Calculated results with some random noise added

| formula | case | theory | transition level above valence band (+2/+1) [eV] |
|---|---|---|---|
| wurtzite AlN | vacant N site and Mg substituting for Al on neighbouring sites | approximate HSE06 | 1.42 |